Surrogate-model predictions

Task: estimate the ML-r²SCAN+rVV10 result for cubic NdHg (100) with a TiSi2 (111) (Fddd) overlayer.
Answer: ideal work of separation 2.74 J/m^2

Q: What does ML-r²SCAN+rVV10 give for a Sr (001)/Si-terminated W5Si3-type Mo5Si3 (110) stack (remark: this method has passed no lab check, and failed one on pairs that react)?
A: The ideal work of separation is 1.7 J/m^2.

Task: estimate the ML-r²SCAN+rVV10 result for Fm-3m Au(111) on Pnma SrGd2O4(001) (remark: this method failed a lab check: work of separation).
Answer: ideal work of separation 0.93 J/m^2

Task: estimate the ML-r²SCAN+rVV10 result for tetragonal TiSb2 (112) with a hexagonal Ru (0001) overlayer.
Answer: ideal work of separation 3.43 J/m^2

Task: estimate the ML-r²SCAN+rVV10 result for a Ti (0001)/MoSi-terminated A15-type Mo3Si (001) stack (remark: this method has passed no lab check, and failed one on pairs that react).
Answer: ideal work of separation 4.75 J/m^2

Q: What does ML-r²SCAN+rVV10 give for P63/mmc Hf(0001) on Pm-3m VRh3(110)?
A: The ideal work of separation is 5.27 J/m^2.

Q: What does ML-r²SCAN+rVV10 give for cubic NbO (100) with a tetragonal NbP (001) overlayer?
A: The ideal work of separation is 3.88 J/m^2.

Task: estimate the ML-r²SCAN+rVV10 result for orthorhombic ScAlN2 (010) [wurtzite (10-10)] with a cubic LaBi (100) overlayer (remark: this method failed a lab check: work of separation).
Answer: ideal work of separation 1.06 J/m^2

Task: estimate the ML-r²SCAN+rVV10 result for trigonal Ge2Sb2Te5 (0001) with a tetragonal BaWO4 (101) overlayer.
Answer: ideal work of separation 0.27 J/m^2

Q: What does ML-r²SCAN+rVV10 give for orthorhombic OsP2 (010) with an orthorhombic Ga (001) overlayer (remark: this method failed a lab check: work of separation)?
A: The ideal work of separation is 1.77 J/m^2.

Task: estimate the ML-r²SCAN+rVV10 result for a Zr (0001)/monoclinic tungsten trioxide-type WO3 (010) stack (remark: this method failed a lab check: a work of adhesion's change between two substrates).
Answer: ideal work of separation 3.54 J/m^2

Task: estimate the ML-r²SCAN+rVV10 result for cubic PbSe (110) with a hexagonal Y5Ge3 (10-10) overlayer (remark: this method failed a lab check: work of separation).
Answer: ideal work of separation 1.96 J/m^2

Q: What does ML-r²SCAN+rVV10 give for trigonal Pr2O3 (0001) with a cubic AuZn (110) overlayer (remark: this method failed a lab check: work of separation)?
A: The ideal work of separation is 1.17 J/m^2.

Q: What does ML-r²SCAN+rVV10 give for a Co (0001)/Y-terminated aluminium diboride-type YB2 (0001) stack (remark: this method has passed no lab check, and failed one on pairs that react)?
A: The ideal work of separation is 3.37 J/m^2.

Q: What does ML-r²SCAN+rVV10 give for rhombohedral AgScO2 (0001) with a hexagonal Pm (0001) overlayer (remark: this method failed a lab check: work of separation)?
A: The ideal work of separation is 3.17 J/m^2.

Q: What does ML-r²SCAN+rVV10 give for P6/mmm LaZn5(10-10) on I-42d CuInS2(101) (remark: this method failed a lab check: work of separation)?
A: The ideal work of separation is 1.93 J/m^2.

Task: estimate the ML-r²SCAN+rVV10 result for a Ta (110)/wurtzite-type ZnO (10−10) stack (remark: this method failed a lab check: a work of adhesion's change between two substrates).
Answer: ideal work of separation 2.77 J/m^2

Q: What does ML-r²SCAN+rVV10 give for a CuZn (110)/ilmenite-type ZnTiO3 (10−14) stack (remark: this method failed a lab check: a work of adhesion's change between two substrates)?
A: The ideal work of separation is 1.03 J/m^2.

Q: What does ML-r²SCAN+rVV10 give for cubic RuAl (100) with a cubic Fe3O4 (100) overlayer?
A: The ideal work of separation is 4.27 J/m^2.

Task: estimate the ML-r²SCAN+rVV10 result for tetragonal BaWO4 (112) with a cubic LaZn (110) overlayer (remark: this method failed a lab check: work of separation).
Answer: ideal work of separation 1.02 J/m^2

Q: What does ML-r²SCAN+rVV10 give for Ca(001) on Na2O(110) (antifluorite structure) (remark: this method failed a lab check: a work of adhesion's change between two substrates)?
A: The ideal work of separation is 1.01 J/m^2.

Task: estimate the ML-r²SCAN+rVV10 result for rhombohedral RbHoSe2 (10-11) with a tetragonal In (001) overlayer (remark: this method failed a lab check: work of separation).
Answer: ideal work of separation 0.5 J/m^2

Task: estimate the ML-r²SCAN+rVV10 result for Pm-3m NdCd(100) on Fm-3m CoSi2(110).
Answer: ideal work of separation 3.22 J/m^2

Q: What does ML-r²SCAN+rVV10 give for a La (111)/β-NaFeO2-type LiGaO2 (100) stack (remark: this method failed a lab check: a work of adhesion's change between two substrates)?
A: The ideal work of separation is 2.43 J/m^2.

Q: What does ML-r²SCAN+rVV10 give for rhombohedral Bi2Se3 (0001) with a hexagonal Co (10-10) overlayer (remark: this method failed a lab check: work of separation)?
A: The ideal work of separation is 1.45 J/m^2.

Task: estimate the ML-r²SCAN+rVV10 result for rhombohedral MnTiO3 (01-12) with an orthorhombic SrTa2O6 (100) overlayer.
Answer: ideal work of separation 1.34 J/m^2

Task: estimate the ML-r²SCAN+rVV10 result for cubic LaRh2 (100) with a cubic ErSb (100) overlayer.
Answer: ideal work of separation 2.11 J/m^2

Q: What does ML-r²SCAN+rVV10 give for a V (110)/CuAl2-type Ni2B (101) stack (remark: this method has passed no lab check, and failed one on pairs that react)?
A: The ideal work of separation is 5.28 J/m^2.

Q: What does ML-r²SCAN+rVV10 give for tetragonal Ba2ZnN2 (101) with a cubic LaTe (100) overlayer (remark: this method failed a lab check: work of separation)?
A: The ideal work of separation is 0.45 J/m^2.

Task: estimate the ML-r²SCAN+rVV10 result for an Ir (001)/antifluorite-type Li2O (111) stack (remark: this method failed a lab check: a work of adhesion's change between two substrates).
Answer: ideal work of separation 1.06 J/m^2

Task: estimate the ML-r²SCAN+rVV10 result for CuPd(110) on GaN(10−10) (wurtzite structure) (remark: this method failed its lab check).
Answer: ideal work of separation 2.18 J/m^2

Q: What does ML-r²SCAN+rVV10 give for hexagonal Zr5Al3C (10-10) with a cubic CoAl (110) overlayer?
A: The ideal work of separation is 3.68 J/m^2.